Machine-learning estimates, not calculations

surrogate HSE06 predicts that one P atom in place of a host N atom in the first coordination shell of an interstitial K atom in wurtzite AlN has a binding energy (positive if they attract) (Fermi level at mid-gap) of 0.17 eV.

ML-estimated HSE06 predicts that the Ca_Al-N_i pair in alpha-Al2O3 (R-3c) (remark: shallow levels aren't counted) has a thermodynamic charge transition level (-1/-2) from the valence band of 4.28 eV.

ML-predicted HSE06 predicts that Li on the Hf sublattice in the first coordination shell of one Ta atom in place of a host Hf atom in polar orthorhombic HfO2 has a binding energy when E_F lies at the host's own trapped hole's level of 0.24 eV.

estimated HSE06 gives the Ti_Si-C_i complex in 4H-SiC (P63mc) (remark: shallow levels aren't counted) a thermodynamic charge transition level (-1/-2) from the valence band of 2.74 eV.

ML-HSE06 predicts that a Ni atom at an interstitial site beside a F atom occupying a N site in wurtzite GaN (remark: shallow levels aren't counted) has a +3/+2 thermodynamic level (from VBM) of 0.38 eV.

estimated HSE06 gives the Be_Zr-Hf_i complex in Hf0.5Zr0.5O2 in hafnia's polar orthorhombic form, with Hf and Zr in alternate (001) planes a complex binding energy for total charge +2 of 3.5 eV.

surrogate HSE06 gives the nearest-neighbour configuration of Cu substituting for Zr and P substituting for Zr in monoclinic ZrO2 a stabilization energy of the pair in Cu_Zr(+1) + P_Zr(+2) → Cu_Zr–P_Zr(+3) of 0.48 eV.